Calculated results with some random noise added

We ran approximate HSE06 on Al_C-Mg_C in cubic diamond (C) and found that its (−1/0) thermodynamic transition level above the valence band edge is 1.17 eV. We ran approximate HSE06 on Ge on Si's site next to interstitial C in 4H-SiC in P63mc and found that its (−2/−1) thermodynamic transition level above the valence band edge is 3.21 eV. We ran approximate HSE06 on Ge_Si-O_i in alpha-quartz SiO2 and found that its (+1/+2) thermodynamic transition level above the valence band edge is 0.78 eV. We ran approximate HSE06 on La_Hf-La_Hf in monoclinic HfO2 in P21/c (remark: the host may rearrange around La_Hf–La_Hf(0)) and found that its (−2/0) thermodynamic transition level above the valence band edge is 1.25 eV.